Estimated by a model fitted to DFT

Crystal & Theory & Remark & Work of separation [J/m²] \\
\hline
Y2C(0001) grown on SiC(111)A [F-43m] & surrogate r2SCAN+rVV10 & this method failed a lab check: work of separation & 3.53 \\
Pd7Se4(100) grown on Fe(100) & surrogate r2SCAN+rVV10 & - & 2.73 \\
PtSn(10-11) grown on Mo(110) & surrogate r2SCAN+rVV10 & - & 3.52 \\
Pd7Se2(001) grown on rhombohedral MoS2(0001) & surrogate r2SCAN+rVV10 & this method failed a lab check: work of separation & 0.7 \\
Ca3AsN(110) grown on Rb2PtCl6(111) & surrogate r2SCAN+rVV10 & - & 1.21 \\
Cu(111) bonded to TaB(101) & surrogate r2SCAN+rVV10 & this method has passed no lab check, and failed one on pairs that react & 3.3 \\
HfSiS(001) grown on LaCd(100) & surrogate r2SCAN+rVV10 & - & 1.65 \\
AlAs(110) grown on ZnGeP2(101) & surrogate r2SCAN+rVV10 & - & 1.03 \\
R-3c Fe2O3(0001) on P63mc CdS(0001)A & surrogate r2SCAN+rVV10 & - & 1.1 \\
Ba(110) bonded to NiSi(011) & surrogate r2SCAN+rVV10 & this method has passed no lab check, and failed one on pairs that react & 2.28 \\
TaS2(0001) grown on ZnSe(100) & surrogate r2SCAN+rVV10 & this method failed a lab check: work of separation & 0.42 \\
NiSi(111) grown on TiO(20-1) & surrogate r2SCAN+rVV10 & - & 2.76 \\
P63/mmc Be(10-10) on P-62m Pd2Si(0001) & surrogate r2SCAN+rVV10 & - & 3.35 \\
LaZn(100) grown on cubic ZnS(100) & surrogate r2SCAN+rVV10 & this method failed a lab check: work of separation & 2.59 \\
LuS(100) grown on LaPt2(100) & surrogate r2SCAN+rVV10 & - & 2.29 \\
Zr5Te4(110) grown on cubic PbTiO3(100) & surrogate r2SCAN+rVV10 & this method failed a lab check: work of separation & 1.45 \\
NbC(100) grown on BaS3(001) & surrogate r2SCAN+rVV10 & this method failed a lab check: work of separation & 0.73 \\
Im-3m Na(110) on R-3m Ba3As2O8(0001) & surrogate r2SCAN+rVV10 & this method failed a lab check: work of separation & 0.47 \\
SrTl(111) grown on ferroelectric orthorhombic HfO2(210) & surrogate r2SCAN+rVV10 & this method failed a lab check: work of separation & 1.38 \\
hexagonal La(0001) grown on cubic GaN(111)A & surrogate r2SCAN+rVV10 & this method failed a lab check: work of separation & 3.04 \\
YSi(010) grown on RuAl(100) & surrogate r2SCAN+rVV10 & - & 3.94 \\
TaC(100) grown on LaNi2(110) & surrogate r2SCAN+rVV10 & - & 2.63 \\
TaSb2(20-1) grown on HoN(100) & surrogate r2SCAN+rVV10 & this method failed a lab check: work of separation & 0.77 \\
Fm-3m CaS(100) on Cmcm Sr3Sn2O7(100) & surrogate r2SCAN+rVV10 & - & 1.5 \\